Estimated by a model fitted to DFT

At the ML-predicted r2SCAN+rVV10 level, the silver subfluoride (10-10)/indium nitride (11-20) interface (remark: this method failed a lab check: work of separation) shows a work of separation of 1.66 J/m².

At the ML-predicted r2SCAN+rVV10 level, the YNi2(110)/zirconium dodecaboride (110) interface shows a work of separation of 4.55 J/m².

According to ML-predicted r2SCAN+rVV10, the tantalum nitride (10-10) (P-6m2)/CZTSe(100) interface (remark: this method failed a lab check: work of separation) has a work of separation of 1.03 J/m².

At the ML-predicted r2SCAN+rVV10 level, the gadolinium titanate (100)/monoclinic bismuth vanadate (010) interface shows a work of separation of 1.28 J/m².

At the ML-predicted r2SCAN+rVV10 level, the lanthanum yttrium oxide (100)/barium zinc fluoride (010) interface shows a work of separation of 0.96 J/m².

According to ML-predicted r2SCAN+rVV10, the LiGa(110)/HfW2(110) interface has a work of separation of 3.17 J/m².

According to ML-predicted r2SCAN+rVV10, the iron monoboride (210)/strontium stannate (101) interface (remark: this method failed a lab check: work of separation) has a work of separation of 1.8 J/m².

According to ML-predicted r2SCAN+rVV10, Si-terminated titanium silicon carbide (0001) covered by cadmium(0001) (remark: this method has passed no lab check, and failed one on pairs that react) has a work of separation of 1.45 J/m².

At the ML-predicted r2SCAN+rVV10 level, the Ni3Sn4(100)/ZrW2(100) interface shows a work of separation of 4.25 J/m².

At the ML-predicted r2SCAN+rVV10 level, the pentaniobium trisilicide (100)/Ba4As2O(001) interface (remark: this method failed a lab check: work of separation) shows a work of separation of 1.66 J/m².

According to ML-predicted r2SCAN+rVV10, the cobalt aluminate (100)/orthorhombic calcium stannate (010) interface has a work of separation of 2.68 J/m².

At the ML-predicted r2SCAN+rVV10 level, the gold(110)/RbNdO2(10-14) interface (remark: this method failed a lab check: work of separation) shows a work of separation of 0.96 J/m².

At the ML-predicted r2SCAN+rVV10 level, P-6m2 WN(0001) on P63/mmc Er(10-11) shows a work of separation of 5.53 J/m².

According to ML-predicted r2SCAN+rVV10, the YCu5(0001)/tin tungstate (010) interface (remark: this method failed a lab check: work of separation) has a work of separation of 1.35 J/m².

According to ML-predicted r2SCAN+rVV10, the yttrium antimonide (100)/molybdenum monocarbide (10-10) interface has a work of separation of 1.68 J/m².

At the ML-predicted r2SCAN+rVV10 level, the Mo5Ge3(101)/palladium silicide (11-21) interface shows a work of separation of 3.46 J/m².

At the ML-predicted r2SCAN+rVV10 level, the YRh2(111)/YIr2(111) interface shows a work of separation of 4.95 J/m².

According to ML-predicted r2SCAN+rVV10, the praseodymium nitride (100)/lanthanum oxybromide (001) interface has a work of separation of 0.34 J/m².

At the ML-predicted r2SCAN+rVV10 level, the HoTl(100)/zirconium carbide (100) interface shows a work of separation of 2.55 J/m².

According to ML-predicted r2SCAN+rVV10, the TiTc(111)/calcium titanate (010) interface (remark: this method failed a lab check: work of separation) has a work of separation of 2.8 J/m².

According to ML-predicted r2SCAN+rVV10, the NdCd(110)/SrPd2(100) interface has a work of separation of 2.35 J/m².

According to ML-predicted r2SCAN+rVV10, the cadmium cyanamide (01-12)/aluminum fluoride (01-12) interface has a work of separation of 0.38 J/m².

According to ML-predicted r2SCAN+rVV10, the iridium trifluoride (10-11)/rhombohedral alumina(01-12) interface has a work of separation of 1.46 J/m².

According to ML-predicted r2SCAN+rVV10, the ScRh3(100)/LaRh2(111) interface has a work of separation of 3.39 J/m².